Surrogate-model predictions

crystal; space group; case; method; remark; result
HfO2; Pca21; Lu on Hf's site next to interstitial Co; ML-predicted HSE06 hybrid DFT; -; complex binding energy for (Lu_Hf-Co_i)^× formed from Lu_Hf′ + Co_i^• (energy cost of separating the pair) 0.34 eV
zinc-blende AlAs; F-43m; Mo on Al's site next to interstitial F; ML-estimated HSE06 hybrid DFT; shallow levels aren't counted; trap level Et − Ev (−1/0) 1.59 eV
GaN; P63mc; S migration by the interstitial mechanism, wurtzite, charge +2; estimated r2SCAN meta-GGA; -; migration barrier 1.27 eV
ordered ferroelectric Hf0.5Zr0.5O2; -; Cd_i migration, q=0; estimated r2SCAN meta-GGA; -; migration barrier 1.37 eV
HfSiO4; I41/amd; Al on Si's site next to Be on Hf's site; estimated HSE06 hybrid DFT; shallow levels aren't counted; trap depth Ec − Et (0/+1) 6.74 eV
monoclinic ZrO2; P21/c; N on O's site next to S on O's site; surrogate HSE06 hybrid DFT; shallow levels aren't counted; trap level Et − Ev (+5/+7) 0.97 eV
wurtzite BeO; -; N–Ga complex (N_O–Ga_Be); estimated HSE06 hybrid DFT; -; complex binding energy for (Ga_Be-N_O)^•• formed from Ga_Be^• + N_O^• (energy cost of separating the pair) -0.68 eV
CaF2; Fm-3m; Cu migration by the interstitial mechanism, fluorite-type, charge 0; ML-r2SCAN meta-GGA; -; migration barrier 0.81 eV
wurtzite ZnO; P63mc, #186; Be–Al complex (Be_i–Al_Zn); surrogate HSE06 hybrid DFT; -; complex binding energy for EF at midgap (energy cost of separating the pair) -1.15 eV
diamond-cubic Ge; Fd-3m, #227; Cl–vacancy complex (Cl_i–V_Ge); surrogate HSE06 hybrid DFT; -; complex binding energy for EF at the CBM (energy cost of separating the pair) 2.08 eV
BN; F-43m; Ca on B's site next to Ti on B's site; ML-predicted HSE06 hybrid DFT; -; complex binding energy for neutral defects (energy cost of separating the pair) 3.91 eV
bixbyite In2O3; Ia-3, #206; Ti–Be complex (Ti_In–Be_In); estimated HSE06 hybrid DFT; -; complex binding energy for EF at midgap (energy cost of separating the pair) 0.48 eV
hexagonal La2O3; P-3m1, #164; Y–Ga complex (Y_La–Ga_O); ML-predicted HSE06 hybrid DFT; -; complex binding energy for (Ga_O-Y_La)^••• formed from Ga_O^••• + Y_La^× (energy cost of separating the pair) 0.59 eV
2H-AlN; -; H–Fe complex (H_i–Fe_i); ML-estimated HSE06 hybrid DFT; -; complex binding energy for neutral defects (energy cost of separating the pair) 2.29 eV
cubic GaSb; -; Mg–Ca complex (Mg_Ga–Ca_Ga); ML-HSE06 hybrid DFT; shallow levels aren't counted; trap level Et − Ev (−1/0) 0.05 eV
4H-SiC; -; diffusion of C-site Sn via C vacancies, q=0; ML-predicted r2SCAN meta-GGA; -; migration barrier 6.22 eV
2H-MoS2; -; Cl–W complex (Cl_i–W_Mo); ML-HSE06 hybrid DFT; -; complex binding energy for EF at the VBM (energy cost of separating the pair) 0.13 eV
rutile TiO2; -; Cr_i migration, q=+2; ML-estimated r2SCAN meta-GGA; -; migration barrier 1.76 eV
α-Al2O3; -; Mg–Ba complex (Mg_Al–Ba_Al); ML-estimated HSE06 hybrid DFT; shallow levels aren't counted; trap depth Ec − Et (0/+1) 7.23 eV
diamond cubic Si; -; Li–Co complex (Li_i–Co_i); ML-estimated HSE06 hybrid DFT; -; complex binding energy for (Co_i-Li_i)^• formed from Co_i^× + Li_i^• (energy cost of separating the pair) 0.13 eV
zinc-blende GaAs; F-43m, #216; Li–As complex (Li_i–As_i); ML-predicted HSE06 hybrid DFT; -; complex binding energy for neutral defects (energy cost of separating the pair) 1.22 eV
rhombohedral LaAlO3; R-3c, #167; N–Sc complex (N_i–Sc_Al); ML-predicted HSE06 hybrid DFT; -; complex binding energy for (Sc_Al-N_i)^× formed from Sc_Al^× + N_i^× (energy cost of separating the pair) 0.27 eV
zinc-blende ZnTe; -; Au_i migration, q=+1; ML-predicted HSE06 hybrid DFT; -; migration barrier 0.38 eV
zinc-blende InP; F-43m, #216; O–Ga complex (O_i–Ga_P); ML-HSE06 hybrid DFT; -; complex binding energy for (Ga_P-O_i)^× formed from Ga_P^× + O_i^× (energy cost of separating the pair) 0.44 eV
β-Si3N4; -; In–C complex (In_Si–C_N); estimated HSE06 hybrid DFT; -; complex binding energy for EF at the VBM (energy cost of separating the pair) 1.27 eV
alpha-quartz SiO2; P3221, #154; O–Al complex (O_i–Al_Si); ML-HSE06 hybrid DFT; -; complex binding energy for (Al_Si-O_i)^• formed from Al_Si^× + O_i^• (energy cost of separating the pair) 1.71 eV
α-quartz GeO2; P3121, #152; Nb–C complex (Nb_Ge–C_O); ML-HSE06 hybrid DFT; -; complex binding energy for (C_O-Nb_Ge)^•••• formed from C_O^••• + Nb_Ge^• (energy cost of separating the pair) -0.85 eV
2H-WSe2; -; Ni–Cr complex (Ni_i–Cr_i); estimated HSE06 hybrid DFT; -; complex binding energy for (Cr_i-Ni_i)^• formed from Cr_i^• + Ni_i^× (energy cost of separating the pair) 0.21 eV
rutile SnO2; P42/mnm, #136; W–Fe complex (W_Sn–Fe_Sn); ML-estimated HSE06 hybrid DFT; -; complex binding energy for EF at the VBM (energy cost of separating the pair) -0.68 eV
SiGe; F-43m; vanadium migration by the interstitial mechanism, ordered zinc-blende, charge 0; ML-predicted r2SCAN meta-GGA; -; migration barrier 1.36 eV
sphalerite ZnSe; -; vacancy–Te complex (V_Zn–Te_Se); ML-estimated HSE06 hybrid DFT; shallow levels aren't counted; trap level Et − Ev (0/+1) 0.29 eV
beta-Ga2O3; -; Sr–Mo complex (Sr_Ga–Mo_Ga); ML-predicted HSE06 hybrid DFT; -; complex binding energy for (Mo_Ga-Sr_Ga)′ formed from Mo_Ga^× + Sr_Ga′ (energy cost of separating the pair) 0.05 eV